ML-r²SCAN with HSE06 band edges predicts that a Cu-on-Al antisite (Cu_Al) in Tb2ZrAlCuSe7 (space group P2) (in the growth that favours it most) (remark: further charges may be stable) has a formation energy with Fermi level in mid gap of 0.6 eV.